The ML-estimated dielectric constant ε_∞ of GeNbO5Rb lies near 4.3.
The ML-estimated Debye temperature of Mg0.62Ni0.38O (Fm-3m) is of order 857 kelvins.
The room-temperature ML-estimated formation enthalpy per atom for CaO2 is approximately -2.27 eV/atom.
The tabulated ML-estimated Young's modulus of Ho0.8Sc0.2 is 75 gigapascals.
For AlInCu2S4: ML-estimated band gap ≈ 2.2 eV
MgSiBr6 is associated with an ML-estimated bandgap of 3.81 eV.
As discussed, the ML-estimated bulk modulus of Zn3Bi2 is 49 gigapascals.
ML-estimated energy gap (NaEu2CI3N2): 2.29 eV
# ML-estimated formation enthalpy of VNbO5: -2.8 eV/atom
Take the ML-estimated enthalpy of formation of Ce2MnSi3 to be -0.61 eV/atom.
Take the ML-estimated shear modulus of SrNi1.89As2Pd0.08 (I4/mmm) to be 33.3 GPa.
Panel (b): Ti0.93V0.07C, room-temperature ML-estimated Young's modulus 420 gigapascals.
"In1.29Sn0.71O3","ML-estimated fundamental gap","2.37 electron volts"
Example 2.3. Pr0.91Ru0.4Fe3.6Sb11.97 [Im-3] has an ML-estimated lattice constant of 9.1 Å.
For SmClSe, the room-temperature ML-estimated formation enthalpy is -2.41 eV/at..
Ge0.93Fe0.07O2, ML-estimated elastic constant C11: 152 GPa (RT)